ML-r²SCAN with HSE06's shift predicts that glassy In14As6Te15Se65 (at.%) (remark: a learned potential made the glass; this method failed a lab check) has an estimated Tauc gap of 1.06 eV.

ML-r²SCAN with HSE06's shift predicts that glassy (Lu2O3)0.73(Bi2O3)0.27 (remark: a learned potential made the glass; this method failed a lab check) has an estimated Tauc gap of 3.59 eV.

ML-r²SCAN with HSE06's shift predicts that amorphous Ta65Al35 oxynitride with 24% N (remark: a learned potential made the glass; this method failed a lab check) has an estimated Tauc gap of 3.75 eV.

ML-r²SCAN with HSE06's shift gives glassy (Al2O3)0.429(HfO2)0.471(ZnO)0.1 (remark: a learned potential made the glass; this method failed a lab check) an estimated Tauc gap of 5.66 eV.

ML-r²SCAN with HSE06's shift gives glassy Ge16As31Te20Se33 (at.%) (remark: a learned potential made the glass; this method failed a lab check) an estimated Tauc gap of 1.06 eV.

ML-r²SCAN with HSE06's shift predicts that glassy Ga28Sb36Se36 (at.%) (remark: a learned potential made the glass; this method failed a lab check) has an estimated Tauc gap of 0.65 eV.

ML-r²SCAN with HSE06's shift predicts that glassy (HfO2)0.517(TiO2)0.333(Al2O3)0.149 (remark: a learned potential made the glass; this method failed a lab check) has an estimated Tauc gap of 4.30 eV.

ML-r²SCAN with HSE06's shift gives glassy Ag29B30Te41 (at.%) (remark: a learned potential made the glass; this method failed a lab check) an estimated Tauc gap of 1.08 eV.

ML-r²SCAN with HSE06's shift predicts that glassy (HfO2)0.67(SiO2)0.231(Y2O3)0.099 (remark: a learned potential made the glass; this method failed a lab check) has an estimated Tauc gap of 5.71 eV.

ML-r²SCAN with HSE06's shift predicts that glassy (WO3)0.67(TiO2)0.33 (remark: a learned potential made the glass; this method failed a lab check) has an estimated Tauc gap of 4.03 eV.

ML-r²SCAN with HSE06's shift predicts that glassy Si0.94Zr0.06O0.762N0.825 (remark: a learned potential made the glass; this method failed a lab check) has an estimated Tauc gap of 3.97 eV.

ML-r²SCAN with HSE06's shift gives glassy (Al2O3)0.258(SrO)0.428(SiO2)0.314 (remark: a learned potential made the glass; this method failed a lab check) an estimated Tauc gap of 5.70 eV.

ML-r²SCAN with HSE06's shift gives amorphous Ta82Lu15Si3 oxide (remark: a learned potential made the glass; this method failed a lab check) an estimated Tauc gap of 4.73 eV.

ML-r²SCAN with HSE06's shift gives glassy (ZrO2)0.443(La2O3)0.198(SiO2)0.228(HfO2)0.132 (remark: a learned potential made the glass; this method failed a lab check) an estimated Tauc gap of 5.44 eV.

ML-r²SCAN with HSE06's shift predicts that amorphous Si40Na12Ta48 (remark: a learned potential made the glass; this method failed a lab check) has an estimated Tauc gap of 2.68 eV.

ML-r²SCAN with HSE06's shift gives amorphous Te58Ba25Si12Ge5 oxide (remark: a learned potential made the glass; this method failed a lab check) an estimated Tauc gap of 3.82 eV.